| Crystal | Space group | Method | Estimated band gap [eV] |
|---|---|---|---|
| As1 Ca4 Sn1 Te2 | P2/m, No. 10 | ML-r²SCAN+rVV10 | 0.0 |